Estimates, from a fitted model

For each compound: ML-estimated band gap [eV]; ML-estimated coefficient of linear thermal expansion [10⁻⁶/K]
Ru3K2Br9: 1.5 28.4
Eu6Mn4Sn2S20Se3: 1.2 12.9
KBMo2O8: 3.5 25.0
Mo0.2W0.8S2: 2.1 7.1
TlCeTe2: 1.1 14.6
Ba2Mg0.01Zn0.99Se3: 2.7 16.0
HgSe0.1S0.9O4: 4.0 13.6
Sr5Sc6SbPO18: 4.5 9.3